tin in silver at 450 K | ML-r2SCAN | grain boundary segregation free energy: -0.16 eV
monolayer Sb2Te3 on MoSi2(110) | ML-r²SCAN+rVV10 | Wad (unrelaxed): 1.23 J m⁻²
Ge0.96875Si0.03125/Ga0.875In0.125As interface grown on InP(001) | ML-HSE06 with spin–orbit coupling (remark: this method failed a lab check) | Ev(Si0.03125Ge0.96875) - Ev(In0.125Ga0.875As): 0.52 eV
scandium selenide (ScSe2) (No. 14), nitrogen dopant on a selenium site | ML-HSE06 (remark: further charges may be stable) | (0/1−) level relative to the valence band maximum: 0.00 eV
Bi2Ru2O7(111) [Fd-3m]/Li3N(10-10) [P6/mmm] Schottky contact | ML-r²SCAN+rVV10 with HSE06 band edges (remark: this method failed a lab check) | electron injection barrier: 0.88 eV
Bi6 F2 P8 Zr3(01-12) surface (No. 166) | ML-LDA | workfunction: 4.44 eV
Pd (No. 225), dilute-limit Bi incorporation | ML-r2SCAN | enthalpy of dissolution of the solute from its elemental form: -0.96 eV
neodymium manganese antimonide (NdMnSb) (No. 216) | ML-r2SCAN | shear modulus μ: 33.0 GPa